Estimates, from a fitted model

Columns: ML-estimated band gap [electronvolts]; ML-estimated shear modulus [GPa]; ML-estimated bulk modulus [GPa]; ML-estimated thermal conductivity [W/(cm K)]
KCeHgSe3: 2.0 13.8 27.1 0.0077
NaEuPS4: 2.4 14.3 29.0 0.0133
Al9Cl3O15W: 4.9 52 95 0.055
NaZnCl3: 5.8 8.2 18.0 0.0103
K3ZrSn3S8: 1.8 16.5 27.0 0.0084
Sb2Se5: 1.3 11.8 20.8 0.0096
Ag8Si0.99Hf0.01S6 (Pna2_1, #33): 1.6 12.3 51 0.00263
Ba0.6Ca1.4ZnTeO6: 4.2 63 133 0.0188
BaTbCuSe3: 1.9 26.6 49.5 0.0114
KLa0.7B0.3C4O8: 4.2 14.8 32.8 0.0199
Cs3Cr0.2Sb1.8Br9: 2.2 7.0 12.9 0.00317
CrSiO2: 1.7 75 118 0.151
Tl2La0.8Nd0.2P2S7: 2.7 14.5 27.2 0.0060
NaV2B3S10 (I4_1/a, #88): 1.6 14.4 25.1 0.0201
CsHf0.6W1.4O6: 3.5 41.3 76 0.0165
Ba2Cu(IrO3)3: 0.31 47.2 136 0.0286
LiZn0.94Mg0.06P (F-43m, #216): 2.1 54 64 0.064
BeH1.6F0.4: 7.1 28.4 24.5 0.111
Hf0.24Ti0.76Se2: 0.11 23.5 40.2 0.0264
Na0.08Li1.92CdSiS4: 3.6 18.3 47.3 0.0223
Lu0.2Pr0.8VO4: 3.3 43.9 115 0.054
Ag2IrO3 (C2/m, #12): 0.53 26.3 131 0.0339
K2FeSiSe5 (P2_1/c, #14): 1.4 9.3 19.8 0.0112
Fe2MoO6: 1.7 68 175 0.062